rhombohedral Ir$_{5}$Si$_{3}$ in R3m by ML-DFT (r2SCAN) -> interband ε$_{2}$ at 3 eV 12.9
trigonal BaLaNi$_{2}$Ge$_{2}$ in P$\bar{3}$m1 by ML-DFT (r2SCAN) -> modulus of elasticity 62 GPa
Ba3In2Ga2 in C2/m by ML-DFT (r2SCAN) -> smallest eigenvalue of the unscreened plasma frequency tensor 1.17 eV
trigonal PdPt$_{7}$Cu$_{4}$ in P$\bar{3}$m1 by ML-DFT (r2SCAN) -> saturation magnetisation μ_0M_s 0.039 T
NiY3S6 in R-3 by ML-DFT (r2SCAN) -> E$_{coh}$ per atom 5.23 eV per atom
tetragonal Sc$_{5}$ZnFe$_{7}$NiGe$_{4}$ in P4/mmm by ML-DFT (r2SCAN) -> bandgap calculated with spin–orbit coupling (SOC) 0.00 eV
monoclinic PdMgPuO$_{5}$ in C2/c by ML-r2SCAN+U -> heat of formation with spin-orbit effects included -2.22 eV per atom
monoclinic SbCoO$_{3}$ in C2 by ML-DFT (r2SCAN) -> optical polarizability 9.1 Å³ per formula unit
rhombohedral Gd$_{2}$Te$_{2}$Se in R$\bar{3}$m, v$_\text{Se}$, at the chemical potential limit most favorable to the defect by ML-r2SCAN with HSE06 band edges (remark: further charges may be stable) -> defect formation energy at the valence band maximum (q = 0) 1.98 eV
KBa3Sc4SiSe5 in P1 by ML-DFT (r2SCAN) -> lowest-energy plasmon 11.0 eV
orthorhombic NiTeI in Pmmn by ML-r2SCAN+rVV10 -> mean atomic volume 26.5 Å^3/atom
rhombohedral RbBe$_{6}$Al$_{5}$As$_{4}$S$_{8}$ in R3m by ML-r2SCAN+rVV10 -> total magnetic moment per atom 0.000 μB per atom